A fitted model's guesses for known or invented materials:

Task: estimate the ML-r²SCAN result for Li dissolved in Ag at 800 K.
Answer: free energy of solute segregation to grain boundaries -0.09 eV

Q: What does ML-r²SCAN give for Be dissolved in Al at 800 K?
A: The free energy of solute segregation to grain boundaries is -0.37 eV.

Task: estimate the ML-r²SCAN result for Ca dissolved in Al at 550 K.
Answer: free energy of solute segregation to grain boundaries -1.10 eV

Task: estimate the ML-r²SCAN result for Re in Pd at 400 K.
Answer: free energy of solute segregation to grain boundaries -0.19 eV

Q: What does ML-r²SCAN give for Br dissolved in Co at 850 K?
A: The free energy of solute segregation to grain boundaries is -1.18 eV.

Q: What does ML-r²SCAN give for Pd dissolved in Au at 600 K?
A: The free energy of solute segregation to grain boundaries is -0.06 eV.

Task: estimate the ML-r²SCAN result for H dissolved in Cu at 750 K.
Answer: free energy of solute segregation to grain boundaries -0.20 eV

Q: What does ML-r²SCAN give for Ta dissolved in Al at 400 K?
A: The free energy of solute segregation to grain boundaries is -0.33 eV.